Surrogate-model predictions

## wurtzite gallium nitride [P6$_{3}$mc, No. 186], Sb$_{Ga}$–Ga$_{i}$
estimated HSE06 results
binding energy (positive if they attract) (between neutral defects): 0.28 eV

## HZO [Pc, No. 7], F$_{O}$–Si$_{Hf}$, alloy with ordered site occupancy
ML-predicted HSE06 results
binding energy (positive if they attract) (F_O(+1) + Si_Hf(-2) → F_O–Si_Hf(-1)): 0.69 eV

## ZB gallium arsenide, Ti$_{Ga}$–Ga$_{i}$
ML-HSE06 results
binding energy (positive if they attract) (between neutral defects): 0.64 eV

## zinc-blende AlAs [F-43m], Mo on Al's site next to interstitial Cl
ML-HSE06 results
binding energy (positive if they attract) (Fermi level at mid-gap): 0.72 eV

## diamond (carbon), S$_{C}$–Li$_{i}$
ML-predicted HSE06 results
binding energy (positive if they attract) (S_C(+2) + Li_i(+1) → S_C–Li_i(+3)): -2.17 eV

## wurtzite aluminum nitride, Mo$_{Al}$–Re$_{Al}$
ML-HSE06 results
binding energy (positive if they attract) (Mo_Al(+3) + Re_Al(+2) → Mo_Al–Re_Al(+5)): -2.69 eV

## anatase (titanium dioxide), F$_{O}$–Si$_{Ti}$
surrogate HSE06 results
binding energy (positive if they attract) (Fermi level at mid-gap): 0.07 eV

## IGZO [P2/m, No. 10], Al$_{Zn}$–Ca$_{In}$, alloy with ordered site occupancy
ML-HSE06 results
binding energy (positive if they attract) (between neutral defects): 2.92 eV

## hexagonal La2O3 [P-3m1], Nb on La's site next to interstitial Li
ML-estimated HSE06 results
binding energy (positive if they attract) (Nb_La(-2) + Li_i(-1) → Nb_La–Li_i(-3)): 0.52 eV

## bixbyite indium(III) oxide, Fe$_{In}$–Zr$_{In}$
ML-predicted HSE06 results
binding energy (positive if they attract) (between neutral defects): 0.66 eV

## 4H-silicon carbide, Ga$_{Si}$–Hf$_{C}$
ML-estimated HSE06 results
binding energy (positive if they attract) (Ga_Si(0) + Hf_C(+3) → Ga_Si–Hf_C(+3)): 1.73 eV

## HfSiO4 [I41/amd], Sc on Si's site next to a vacancy of Si
surrogate HSE06 results
binding energy (positive if they attract) (Sc_Si(-1) + v_Si(-1) → Sc_Si–v_Si(-2)): 0.16 eV